ML estimates for materials that may not exist.

ML-r²SCAN run on Fr5Ce2H2Br5Cl4 (P3m1), (11-20) slab finished: ionization potential = 3.4 eV
ML-r²SCAN run on Al7CrO12 (C2/c), (11-1) slab finished: ionization potential = 6.0 eV
ML-r²SCAN+rVV10 run on Sr6Te5Se (C2/m), (20-3) surface finished: ionization potential = 4.7 eV
ML-r²SCAN run on In2Gd2Zr5O16 (C2/m), (001) slab finished: ionization potential = 6.4 eV
ML-r²SCAN+rVV10 run on SnSCl (P21/m), (001) slab finished: ionization potential = 6.2 eV
ML-r²SCAN run on HfZrAl2ZnSn2O12 (Pna21), (120) slab finished: ionization potential = 6.6 eV
ML-r²SCAN+rVV10 run on AgGaHfSe4 (Imma), (101) surface finished: ionization potential = 5.2 eV
ML-r²SCAN+rVV10 run on CdMgTe2 (Pna21), (010) slab finished: ionization potential = 5.9 eV
ML-r²SCAN+rVV10 run on BaPm2F8 (C2/m), (100) slab (remark: 4f levels left out) finished: ionization potential = 8.8 eV
ML-r²SCAN run on NaYCl4 (P2/c), (100) slab finished: ionization potential = 7.9 eV
ML-r²SCAN run on SrZrSiO5 (C2/c), (10-1) slab finished: ionization potential = 6.3 eV
ML-r²SCAN+D4 run on Li4Y3SbSe8 (R-3m), (01-15) slab finished: ionization potential = 5.0 eV
ML-r²SCAN+rVV10 run on K2SiS4 (C2/m), (110) surface finished: ionization potential = 4.6 eV
ML-r²SCAN run on SrLa3O4SeI (Pmn21), (010) surface finished: ionization potential = 5.8 eV
ML-r²SCAN run on Tl3Y3Po2S4 (C2/m), (001) slab finished: ionization potential = 4.1 eV
ML-r²SCAN+rVV10 run on Lu3TaO7 (Cmcm), (100) slab finished: ionization potential = 5.0 eV